Output of a DFT surrogate for real and hypothetical materials (not simulated directly):

formula, symmetry, case, method, remark, (0/-) thermodynamic transition level above the valence band edge [eV]
BiSbO3, R3m, N on O's site, ML-HSE06, further charges may be stable, 0.9
BeSiAs2, I-42d, Cr on Be's site, ML-r2SCAN with HSE06 band edges, further charges may be stable, 1.3
tetragonal Ag2AlBS4, "I-4, tetragonal", S vacancy, ML-r2SCAN with HSE06 band edges, further charges may be stable, 2.5
ZnGaON, Pca21, Li on Zn's site, ML-DD-RSH-CAM, further charges may be stable, 1.6
cubic Ga4As3P, "P-43m, cubic", substitutional Co impurity at the Ga site, ML-HSE06, further charges may be stable, 0.1
orthorhombic Ra3SrP2F2, "Fmm2, orthorhombic", F vacancy, ML-r2SCAN with HSE06 band edges, further charges may be stable, 1.8
orthorhombic SnGeO4, "Cmmm, orthorhombic", substitutional P impurity at the O site, ML-HSE06, further charges may be stable, 2.6
BaCa(CO3)2, P21/m, O vacancy, ML-HSE06, further charges may be stable, 5.6
tetragonal Al2SiTe, "I-42d, tetragonal", substitutional Mg impurity at the Al site, ML-r2SCAN+rVV10 with HSE06 band edges, further charges may be stable, 0.5
rhombohedral MgIn2Se2S2, "R-3m, rhombohedral", Se vacancy, ML-HSE06, further charges may be stable, 2.0
tetragonal Cu2AlBS4, "I-4, tetragonal", substitutional Tb impurity at the Cu site, ML-HSE06, further charges may be stable; 4f levels left out, 2.7
triclinic Cs3AlAs2, "P-1, triclinic", Al-on-As antisite defect, ML-DD-RSH-CAM, further charges may be stable, 1.0
orthorhombic GaSbS3, "Pnma, orthorhombic", substitutional N impurity at the S site, ML-r2SCAN+rVV10 with HSE06 band edges, further charges may be stable, 0.4
orthorhombic SrGd2BeO5, "Pnma, orthorhombic", interstitial O, ML-HSE06, further charges may be stable, 2.0
Al4GeO4, Cmc21, Ge vacancy, ML-HSE06, further charges may be stable, 2.8
cubic Li3NbO4, "I-43m, cubic", substitutional W impurity at the Nb site, ML-HSE06, further charges may be stable, 4.9
KCu2NbSe4, Ama2, As on Se's site, ML-DD-RSH-CAM, further charges may be stable, 1.2
CdIn2SnP4, P-1, P vacancy, ML-r2SCAN with HSE06 band edges, further charges may be stable, 0.9
orthorhombic La3ScO6, "Cmc21, orthorhombic", O vacancy, ML-DD-RSH-CAM, further charges may be stable, 5.9
orthorhombic Sr3WN4, "Pmn21, orthorhombic", substitutional C impurity at the N site, ML-HSE06, further charges may be stable, 1.5
orthorhombic CsSO2F, "Pnma, orthorhombic", Cs vacancy, ML-HSE06, further charges may be stable, 1.0
tetragonal Zn3BeS4, "I-42m, tetragonal", substitutional Li impurity at the Zn site, ML-r2SCAN with HSE06 band edges, further charges may be stable, 0.3
TeOBr4, I4, O on Br's site, ML-r2SCAN+rVV10 with HSE06 band edges, further charges may be stable, 0.9
PtGeO4, R-3c, B on Ge's site, ML-DD-RSH-CAM, further charges may be stable, 1.2